Q: What does ML-DFT-r2SCAN give for tetragonal LaScCo6 intermetallic in P4/mmm?
A: The Poisson's ratio ν is 0.362.

Task: estimate the ML-r²SCAN+U result for orthorhombic MgNiGeO4 in Pnma.
Answer: Poisson's ratio ν 0.277